Machine-learning estimates, not calculations

At the ML-predicted r2SCAN+rVV10 level, FeAl6(001) on top of CaMg2Sb2(0001) (remark: this method failed a lab check: work of separation) shows a work of separation of 1.2 J/m².